Properties predicted by machine learning for real and hypothetical materials:

- interface of Ga0.875In0.125Sb with GaSb0.8125As0.1875, strained to InP (110): ML-HSE06 + SOC predicted bandgap of GaAs0.1875Sb0.8125 0.621 eV
- interface of GaSb0.125As0.875 with ZnTe0.625Se0.375, strained to InP (001): ML-HSE06 + SOC predicted bandgap of ZnSe0.375Te0.625 1.83 eV
- interface of GaAs with Zn0.8125Mg0.1875S0.1875Se0.8125, strained to In0.25Al0.75P (001): ML-HSE06 + SOC predicted bandgap of Zn0.8125Mg0.1875S0.1875Se0.8125 2.57 eV
- interface of Cd0.125Zn0.875Se with Al0.1875Ga0.8125As0.0625P0.9375, strained to GaAs (001): ML-HSE06 + SOC predicted bandgap of Al0.1875Ga0.8125As0.0625P0.9375 1.75 eV
- interface of Zn0.6875Cd0.3125S0.3125Se0.6875 with Ge, strained to Si0.4375Ge0.5625 (110): ML-HSE06 + SOC predicted bandgap of Ge 0.618 eV
- interface of Al0.4375In0.5625P with Ga0.5625Al0.4375As, strained to InP (001): ML-HSE06 + SOC predicted bandgap of Al0.4375Ga0.5625As 1.30 eV
- interface of In0.1875Al0.8125As0.75P0.25 with Al0.0625In0.9375P, strained to GaAs (001): ML-HSE06 + SOC predicted bandgap of In0.9375Al0.0625P 1.57 eV
- interface of ZnTe0.6875S0.3125 with Zn0.8125Mg0.1875S0.1875Se0.8125, strained to InP (110): ML-HSE06 + SOC predicted bandgap of Zn0.8125Mg0.1875S0.1875Se0.8125 2.04 eV
- interface of Mg0.4375Hg0.5625Se with In0.25Al0.1875Ga0.5625As0.875Sb0.125, strained to InP (001): ML-HSE06 + SOC predicted bandgap of In0.25Al0.1875Ga0.5625As0.875Sb0.125 0.85 eV
- interface of In0.0625Al0.9375As0.3125Sb0.6875 with In0.625Ga0.375As0.6875Sb0.3125, strained to InAs (001): ML-HSE06 + SOC predicted bandgap of In0.625Ga0.375As0.6875Sb0.3125 0.171 eV
- interface of GaAs with MgSe0.1875S0.8125, strained to GaAs (001): ML-HSE06 + SOC predicted bandgap of MgS0.8125Se0.1875 4.13 eV
- In0.3125Ga0.6875As0.4375P0.125Sb0.4375/In0.75Al0.25P on InP(001): ML-HSE06 + SOC predicted bandgap of In0.75Al0.25P 1.77 eV
- In0.9375Al0.0625P/In0.5Al0.5As on InAs(001): ML-HSE06 + SOC predicted bandgap of In0.5Al0.5As 1.02 eV
- Al0.9375Ga0.0625As0.9375Sb0.0625/Al0.375Ga0.625As0.9375P0.0625 on GaAs(001): ML-HSE06 + SOC predicted bandgap of Al0.375Ga0.625As0.9375P0.0625 1.86 eV
- interface of Al0.75In0.25Sb with In0.6875Al0.125Ga0.1875As, strained to AlAs0.4375Sb0.5625 (001): ML-HSE06 + SOC predicted bandgap of In0.6875Al0.125Ga0.1875As 0.66 eV
- interface of Ga0.5In0.5P with Ga0.75In0.25As, strained to GaAs (001): ML-HSE06 + SOC predicted bandgap of In0.25Ga0.75As 0.95 eV